A fitted model's guesses for materials that may not exist (not first-principles results).

[ML-r2SCAN+rVV10] SbAsO4 [P-1] (remark: without LO-TO splitting): highest phonon wavenumber at q = 0 (without LO–TO splitting) = 903 cm-1
[ML-r2SCAN+rVV10] Y₃AsS₆ [Cmc2₁, No. 36] (remark: without LO-TO splitting): highest phonon wavenumber at q = 0 (without LO–TO splitting) = 363 cm-1
[ML-DFT-r2SCAN] RaO [P42/mmc] (remark: without LO-TO splitting): highest phonon wavenumber at q = 0 (without LO–TO splitting) = 215 cm-1
[ML-r2SCAN+rVV10] Ca₂GaSbS₅ [R-3, No. 148] (remark: without LO-TO splitting): highest phonon wavenumber at q = 0 (without LO–TO splitting) = 377 cm-1